Machine-learning estimates, not calculations

zinc-blende SiC, empty Si lattice site and Te substituting for Si side by side by estimated HSE06 (remark: shallow levels aren't counted) → thermodynamic +1/0 level above the valence band 1.65 eV
diamond cubic Si, nearest-neighbor pair of a Zn atom occupying a Si site and Cl at a Si site by estimated HSE06 (remark: shallow levels aren't counted) → position of the 0/-1 level above the VBM 1.09 eV